Approximate values: calculated results with some random noise added.

For Amm2 BaTiO₃(010) covered by Pca2₁ HfO₂(110), approximate r2SCAN+rVV10 gives the interfacial work of separation as 1.98 J m-2.
Within approximate r2SCAN+rVV10, the interfacial work of separation for P4/ncc Sr₃SiO₅(101) covered by Fm-3m ZrO₂(111) comes to about 1.5 J m-2.
Property: interfacial work of separation; system: Fm-3m VH₂(111) covered by P6/mmm VB₂(10-11); approximate r2SCAN+rVV10 value: about 2.7 J m-2.
If approximate r2SCAN+rVV10 is used for P-3m1 BaMg2Sb2(0001) on P-1 In4Sn3O12(001), the resulting interfacial work of separation is about 2.7 J m-2.
